# Approximate values from a learned model

We ran ML-r2SCAN meta-GGA on CaMoO4 (P-1) (remark: without LO-TO splitting) and found that its maximum zone-center phonon frequency (no LO-TO splitting) is 951 cm-1.
When Pt3Ag3Mg6Y9La (I-4) is calculated with ML-r2SCAN meta-GGA (remark: without LO-TO splitting), the maximum zone-center phonon frequency (no LO-TO splitting) is 230 cm-1.
We ran ML-r2SCAN+rVV10 on Au3Pr3Sb4 (I-43d) (remark: without LO-TO splitting) and found that its maximum zone-center phonon frequency (no LO-TO splitting) is 160 cm-1.
We ran ML-r2SCAN+U on GaTi15O32 (Pm) (remark: without LO-TO splitting) and found that its maximum zone-center phonon frequency (no LO-TO splitting) is 860 cm-1.
We ran ML-r2SCAN+U on TiSc2NiO6 (R3) (remark: without LO-TO splitting) and found that its maximum zone-center phonon frequency (no LO-TO splitting) is 692 cm-1.
We ran ML-r2SCAN+rVV10 on NaLiIn2Te4 (I-4) (remark: without LO-TO splitting) and found that its maximum zone-center phonon frequency (no LO-TO splitting) is 293 cm-1.
We ran ML-r2SCAN meta-GGA on Pt2Nd2S7 (Fd-3m) (remark: without LO-TO splitting) and found that its maximum zone-center phonon frequency (no LO-TO splitting) is 371 cm-1.
We ran ML-r2SCAN+rVV10 on C6Br10Cl4O8S2Zn (P-1) (remark: without LO-TO splitting) and found that its maximum zone-center phonon frequency (no LO-TO splitting) is 1451 cm-1.
When Sr7GeN6 (Pbcn) is calculated with ML-r2SCAN meta-GGA (remark: without LO-TO splitting), the maximum zone-center phonon frequency (no LO-TO splitting) is 612 cm-1.
We ran ML-r2SCAN+U on Fe2Ti16Li2Sr6O43 (P-1) (remark: without LO-TO splitting) and found that its maximum zone-center phonon frequency (no LO-TO splitting) is 837 cm-1.
When NaH3Lu2O5 (Cmcm) is calculated with ML-HSE06 hybrid DFT (remark: without LO-TO splitting), the maximum zone-center phonon frequency (no LO-TO splitting) is 3775 cm-1.
When MnBi2F12 (Cmce) is calculated with ML-r2SCAN+U (remark: without LO-TO splitting), the maximum zone-center phonon frequency (no LO-TO splitting) is 661 cm-1.
We ran ML-r2SCAN+U on TaHfCrO6 (P42nm) (remark: without LO-TO splitting) and found that its maximum zone-center phonon frequency (no LO-TO splitting) is 846 cm-1.
We ran ML-r2SCAN+rVV10 on Bi6Ba8Sr (R-3) (remark: without LO-TO splitting) and found that its maximum zone-center phonon frequency (no LO-TO splitting) is 117 cm-1.
When Be17Sr12O29 (F-43m) is calculated with ML-r2SCANh (remark: without LO-TO splitting), the maximum zone-center phonon frequency (no LO-TO splitting) is 1083 cm-1.
We ran ML-r2SCAN+U on MnLiP2O7 (P21) (remark: without LO-TO splitting) and found that its maximum zone-center phonon frequency (no LO-TO splitting) is 1232 cm-1.
When HgCoZnSrF8 (P21) is calculated with ML-r2SCAN+U (remark: without LO-TO splitting), the maximum zone-center phonon frequency (no LO-TO splitting) is 475 cm-1.
When CrCuPb2O6 (P-1) is calculated with ML-r2SCAN+rVV10 (remark: without LO-TO splitting), the maximum zone-center phonon frequency (no LO-TO splitting) is 796 cm-1.
We ran ML-r2SCAN+rVV10 on WZr2K2Se3S5 (P-1) (remark: without LO-TO splitting) and found that its maximum zone-center phonon frequency (no LO-TO splitting) is 395 cm-1.
We ran ML-HSE06 hybrid DFT on In8SrBa7O20 (C2) (remark: without LO-TO splitting) and found that its maximum zone-center phonon frequency (no LO-TO splitting) is 703 cm-1.
When FeKS2 (C2/c) is calculated with ML-r2SCAN+rVV10 (remark: without LO-TO splitting), the maximum zone-center phonon frequency (no LO-TO splitting) is 396 cm-1.
When TlTaS3 (Pm-3m) is calculated with ML-r2SCANh (remark: without LO-TO splitting), the maximum zone-center phonon frequency (no LO-TO splitting) is 316 cm-1.
When HfNa2O3 (Cmcm) is calculated with ML-PBE0 (remark: without LO-TO splitting), the maximum zone-center phonon frequency (no LO-TO splitting) is 754 cm-1.
When Os2Sr6ON6 (R-3) is calculated with ML-r2SCAN meta-GGA (remark: without LO-TO splitting), the maximum zone-center phonon frequency (no LO-TO splitting) is 820 cm-1.
We ran ML-r2SCAN+rVV10 on BaSrBF6 (P1) (remark: without LO-TO splitting) and found that its maximum zone-center phonon frequency (no LO-TO splitting) is 1063 cm-1.
We ran ML-r2SCAN meta-GGA on PrZr3F15 (R3m) (remark: without LO-TO splitting) and found that its maximum zone-center phonon frequency (no LO-TO splitting) is 645 cm-1.
When TaPtAl (P-62m) is calculated with ML-r2SCAN meta-GGA (remark: without LO-TO splitting), the maximum zone-center phonon frequency (no LO-TO splitting) is 369 cm-1.
We ran ML-r2SCAN meta-GGA on Nb4Si7Te4Se3 (P4/mmm) (remark: without LO-TO splitting) and found that its maximum zone-center phonon frequency (no LO-TO splitting) is 448 cm-1.
When Ra3Ta2O8 (P-3) is calculated with ML-r2SCAN meta-GGA (remark: without LO-TO splitting), the maximum zone-center phonon frequency (no LO-TO splitting) is 855 cm-1.
We ran ML-r2SCAN+U on HgSV2O8 (P-1) (remark: without LO-TO splitting) and found that its maximum zone-center phonon frequency (no LO-TO splitting) is 1169 cm-1.
When FrLi3S2 (C2/m) is calculated with ML-r2SCAN meta-GGA (remark: without LO-TO splitting), the maximum zone-center phonon frequency (no LO-TO splitting) is 420 cm-1.
We ran ML-r2SCAN meta-GGA on CoCr2Se4 (C2/m) (remark: without LO-TO splitting) and found that its maximum zone-center phonon frequency (no LO-TO splitting) is 282 cm-1.